Machine-learning estimates, not calculations

bcc niobium(100) deposited on cubic cobalt monosilicide (100) / ML-r²SCAN+rVV10 / work of separation 4.02 J/m²
rhombohedral bismuth selenide (0001) deposited on tetragonal nickel fluoride (110) / ML-r²SCAN+rVV10 / work of separation 0.24 J/m²
tetragonal Mn2Au(001) deposited on cubic sodium bromide (100) / ML-r²SCAN+rVV10 (remark: this method failed a lab check: work of separation) / work of separation 0.46 J/m²
L10 NbIr(101) deposited on cubic cadmium sulfide (111)A / ML-r²SCAN+rVV10 (remark: this method failed a lab check: work of separation) / work of separation 1.74 J/m²
P-3m1 Co2AlSi2(01-11) on P63/mmc PtSn(10-10) / ML-r²SCAN+rVV10 / work of separation 1.78 J/m²
P21/c MoO2(10-1) on R-3 ZnSnF6(01-12) / ML-r²SCAN+rVV10 (remark: this method failed a lab check: work of separation) / work of separation 1.31 J/m²
A15 trichromium silicide (110) deposited on hexagonal NbAu2(10-11) / ML-r²SCAN+rVV10 / work of separation 4.4 J/m²
I4/mcm Co2B(110) on Fm-3m Pt(111) / ML-r²SCAN+rVV10 / work of separation 4.7 J/m²